# Machine-learning estimates for materials that may not exist (not calculations)

With ML-r²SCAN, we obtain for a-Ti0.85Lu0.15O1.93 (remark: a learned potential made the glass) a DC dielectric constant of 28.

With ML-r²SCAN, we obtain for amorphous Mg56Ga32Zn12 oxide (remark: a learned potential made the glass) a DC dielectric constant of 11.

With ML-r²SCAN, we obtain for a-Ge0.46Te0.29Se0.18As0.07 (remark: a learned potential made the glass) a DC dielectric constant of 25.

Calculations on a-B0.82In0.07Ga0.07W0.04O1.56 with ML-r²SCAN (remark: a learned potential made the glass) yield a DC dielectric constant of 4.7.

With ML-r²SCAN, we obtain for a-Ta0.71Ba0.21Ti0.08O2.15 (remark: a learned potential made the glass) a DC dielectric constant of 18.

With ML-r²SCAN, we obtain for a-In0.62Sn0.21Si0.17O1.69 (remark: a learned potential made the glass) a DC dielectric constant of 14.

Calculations on a-Al0.44Bi0.28Se0.28 with ML-r²SCAN (remark: a learned potential made the glass) yield a DC dielectric constant of 16.

With ML-r²SCAN, we obtain for amorphous silicon hafnium oxynitride (Hf/(Si+Hf) = 0.09, N/(N+O) = 0.95) (remark: a learned potential made the glass) a DC dielectric constant of 10.

Calculations on a-Ge0.45Te0.35As0.2 with ML-r²SCAN (remark: a learned potential made the glass) yield a DC dielectric constant of 27.

Calculations on a-Te0.84Nb0.16O2.08 with ML-r²SCAN (remark: a learned potential made the glass) yield a DC dielectric constant of 26.

Calculations on a-In0.71W0.29Ox with ML-r²SCAN (remark: a learned potential made the glass) yield a DC dielectric constant of 16.

Calculations on a-Sn0.49Ga0.29Zn0.22O1.64 with ML-r²SCAN (remark: a learned potential made the glass) yield a DC dielectric constant of 14.

Calculations on a-Al0.6Hf0.29Si0.06La0.05O1.68 with ML-r²SCAN (remark: a learned potential made the glass) yield a DC dielectric constant of 12.

Calculations on a-In0.55Ge0.32Zn0.13O1.59 with ML-r²SCAN (remark: a learned potential made the glass) yield a DC dielectric constant of 13.

Calculations on amorphous Si53B36Ca11 oxide with ML-r²SCAN (remark: a learned potential made the glass) yield a DC dielectric constant of 4.7.

Calculations on amorphous Ga53Sn29Re18 oxide with ML-r²SCAN (remark: a learned potential made the glass) yield a DC dielectric constant of 12.